Predictions of a model fitted to DFT for possibly hypothetical materials (not calculations)

compound  space group  method  VB spin splitting [meV]
monoclinic C$_{10}$H$_{10}$CaCl$_{2}$Se$_{2}$  P2$_{1}$/c  ML-r2SCAN with spin–orbit coupling  0.0
monoclinic Al$_{2}$As$_{7}$H$_{2}$LiNa$_{2}$O$_{23}$  P2$_{1}$/c  ML-r2SCAN with spin–orbit coupling  0.0
cubic Mg$_{2}$NNa$_{2}$O$_{9}$V$_{3}$  P2$_{1}$3  ML-r2SCAN with spin–orbit coupling  0.1
β-NaFeO2-type MgN$_{2}$Sn  -  ML-r2SCAN with spin–orbit coupling  0.0
triclinic Bi$_{6}$O$_{14}$PbSe$_{3}$Te$_{2}$  P$\bar{1}$  ML-r2SCAN with spin–orbit coupling  0.0
rhombohedral AgCoS$_{2}$  R$\bar{3}$m  ML-r2SCAN with spin–orbit coupling  0.0
triclinic C$_{10}$H$_{14}$N$_{8}$O$_{2}$  P$\bar{1}$  ML-r2SCAN with spin–orbit coupling  0.0
monoclinic Ge$_{2}$PaRb$_{3}$Se$_{6}$  C2/m  ML-r2SCAN with spin–orbit coupling  0.0
BaLaCuSe3  P21/m  ML-r2SCAN with spin–orbit coupling  0.0
hexagonal H$_{7}$Mg$_{3}$Re  P6$_{3}$/mmc  ML-r2SCAN with spin–orbit coupling  0.0
Na2MgRhF7  Imma  ML-r2SCAN with spin–orbit coupling  0.0
RbCo2NO8  Pnma  ML-r2SCAN with spin–orbit coupling  0.0
monoclinic F$_{2}$H$_{8}$N$_{2}$O$_{6}$S$_{2}$  C2/c  ML-r2SCAN with spin–orbit coupling  0.0
BaAg2Te2Se6S  P-1  ML-r2SCAN with spin–orbit coupling  0.0
monoclinic ordered Cs$_{2}$Cd$_{0.75}$Hg$_{0.25}$GeO$_{4}$  C2/c  ML-r2SCAN with spin–orbit coupling  0.0
orthorhombic AsHfNZn  Pmmn  ML-r2SCAN with spin–orbit coupling  0.0
Cs(PH3)OH  Fmmm  ML-r2SCAN with spin–orbit coupling  0.0
monoclinic Rb$_{2}$SSe$_{2}$Si  C2/m  ML-r2SCAN with spin–orbit coupling  0.0
B10H16Al2S4  P-1  ML-r2SCAN with spin–orbit coupling  0.0
triclinic Br$_{5}$CdRb$_{2}$  P$\bar{1}$  ML-r2SCAN with spin–orbit coupling  0.0
K3SbS4  Cmc21  ML-r2SCAN with spin–orbit coupling  0.0
(NH4)2PaF7  P21/c  ML-r2SCAN with spin–orbit coupling  0.0
triclinic C$_{12}$H$_{24}$CoN$_{18}$O$_{10}$  P$\bar{1}$  ML-r2SCAN with spin–orbit coupling  0.0
cubic BrNa$_{3}$O  Pm$\bar{3}$m  ML-r2SCAN with spin–orbit coupling  0.0